# Predictions of a model fitted to DFT for possibly hypothetical materials (not first-principles results)

1. RuAl(110) on LaInO3(001) (orthorhombic perovskite structure): ML-r²SCAN+rVV10 with HSE06 band edges ΦBn 1.4 eV
2. Ti(0001) bonded to NaTaO₃(120): ML-r²SCAN+rVV10 with HSE06 band edges ΦBn -0.1 eV
3. Mg(0001) bonded to LiGaO₂(010): ML-r²SCAN+rVV10 with HSE06 band edges ΦBn 0.8 eV
4. CuPd(110) on InTaO4(010) (wolframite structure): ML-r²SCAN+rVV10 with HSE06 band edges ΦBn 2.2 eV
5. TiAl(101) bonded to BeO(101̄0): ML-r²SCAN+rVV10 with HSE06 band edges ΦBn 4.8 eV
6. Mo(110) bonded to Sn-ended CaSnO₃(010): ML-r²SCAN+rVV10 with HSE06 band edges ΦBn 0.7 eV
7. Cu₃Au(111) bonded to YF₃(111): ML-r²SCAN+rVV10 with HSE06 band edges ΦBn 4.4 eV
8. Pd(111) on WO3(001) (monoclinic tungsten trioxide structure): ML-r²SCAN+rVV10 with HSE06 band edges ΦBn 0.4 eV
9. Sn(100) bonded to BiOCl(001): ML-r²SCAN+rVV10 with HSE06 band edges ΦBn -0.1 eV
10. Pt3Sn(111) on Sr-ended SrHfO3(101) (orthorhombic perovskite structure): ML-r²SCAN+rVV10 with HSE06 band edges ΦBn 2.9 eV
11. CuPd(110) bonded to SnO₂(101): ML-r²SCAN+rVV10 with HSE06 band edges ΦBn 0.2 eV
12. Sn(100) on LaAlO3(10−14) (rhombohedral perovskite structure): ML-r²SCAN+rVV10 with HSE06 band edges ΦBn 1.4 eV
13. TiAl(101) bonded to La-ended La₂SiO₅(010): ML-r²SCAN+rVV10 with HSE06 band edges ΦBn 1.7 eV
14. CuPd(110) on Sr-ended SrHfO3(010) (orthorhombic perovskite structure): ML-r²SCAN+rVV10 with HSE06 band edges ΦBn 3.0 eV
15. Os(0001) on CeO2(110) (fluorite structure): ML-r²SCAN+rVV10 with HSE06 band edges ΦBn 0.8 eV
16. Ag(111) bonded to α-cristobalite-type SiO₂(111): ML-r²SCAN+rVV10 with HSE06 band edges ΦBn 4.8 eV
17. Ru(0001) bonded to LaInO₃(010): ML-r²SCAN+rVV10 with HSE06 band edges ΦBn 1.8 eV
18. Cu(001) bonded to Y₂SiO₅(1̄11): ML-r²SCAN+rVV10 with HSE06 band edges ΦBn 2.9 eV
19. V(110) bonded to ThO₂(111): ML-r²SCAN+rVV10 with HSE06 band edges ΦBn 1.6 eV
20. CuAu(101) on BaWO4(101) (scheelite structure): ML-r²SCAN+rVV10 with HSE06 band edges ΦBn 3.1 eV
21. Ir(111) bonded to NaTaO₃(010): ML-r²SCAN+rVV10 with HSE06 band edges ΦBn 1.0 eV
22. Pd(111) bonded to corundum-type Al₂O₃(112̄0): ML-r²SCAN+rVV10 with HSE06 band edges ΦBn 3.8 eV
23. Zn(0001) bonded to YTaO₄(010): ML-r²SCAN+rVV10 with HSE06 band edges ΦBn 1.0 eV
24. Cu(001) bonded to β-gallia-type Ga₂O₃(100): ML-r²SCAN+rVV10 with HSE06 band edges ΦBn 0.4 eV